Output of a DFT surrogate (not first-principles results)

ML-r²SCAN run on rhombohedral Zr2Zn16Rh (R3m, no. 160) finished: avg. Im ε_inter for λ from 800 to 2500 nm = 46.7
ML-r²SCAN+rVV10 run on orthorhombic K2CuP (Cmcm, no. 63), for T = 300 K finished: heat-carrier mean free path (median) = 10.9 nm
ML-r²SCAN run on orthorhombic NbGa3Al6 (Cmc2_1, no. 36) finished: interband ε2 at 5 eV = 7.31
ML-r²SCAN run on orthorhombic Ce5As4S (Immm, no. 71) finished: elastic constant C33 = 135 GPa